Approximate values from a learned model for real and hypothetical materials (not first-principles results):

crystal; space group; system; theory; energy to exchange two nearby atoms [eV]
Y2(CN2)3 (yttrium carbodiimide); No. 12; one carbon and one nitrogen atom with their lattice sites swapped, charge: 0; ML-r²SCAN; 2.77
Zr6RuSn2; No. 189; one tin and one ruthenium atom with their lattice sites swapped, charge: 0; ML-r²SCAN; 1.20
NaAlSe2; No. 9; one aluminum and one sodium atom with their lattice sites swapped, charge: 0; ML-r2SCAN+rVV10; 2.25
La9In3PbO8; No. 166; one indium and one lanthanum atom with their lattice sites swapped, charge: 0; ML-r²SCAN; 3.40
In3GaAs4; No. 215; one gallium and one indium atom with their lattice sites swapped, charge: 0; ML-r2SCAN+rVV10; -0.11
Ca2IrAl3; No. 194; one iridium and one calcium atom with their lattice sites swapped, charge: 0; ML-r²SCAN; 3.18
Y4ZnCu2Al; R-3m; Al and Zn on each other's sites, charge: 0; ML-r²SCAN; 0.00
ZnSnN2 (zinc tin nitride); No. 15; one zinc and one tin atom with their lattice sites swapped, charge: 0; ML-r2SCAN+rVV10; 1.02
Ba2Mg7Ga2Ag5; F-43m; Ga and Mg on each other's sites, charge: 0; ML-r²SCAN; 0.23
AgCoSe2; No. 12; one cobalt and one silver atom with their lattice sites swapped, charge: 0; ML-r²SCAN; 1.68
CaGa4; No. 139; one gallium and one calcium atom with their lattice sites swapped, charge: 0; ML-r²SCAN; 2.82
NaLiIn10Se8S8; C2/c; Na and In on each other's sites, charge: 0; ML-r²SCAN; 0.71
Zr3InC; No. 63; one indium and one zirconium atom with their lattice sites swapped, charge: 0; ML-r²SCAN; 3.40
Mg3ScP3Pd8; No. 62; one palladium and one scandium atom with their lattice sites swapped, charge: 0; ML-r²SCAN; 1.72
Sr2Al6Cu9Sb2Au9; No. 132; one copper and one aluminum atom with their lattice sites swapped, charge: 0; ML-r²SCAN; 0.32
CaRu2As2; No. 139; one arsenic and one ruthenium atom with their lattice sites swapped, charge: 0; ML-r²SCAN; 4.17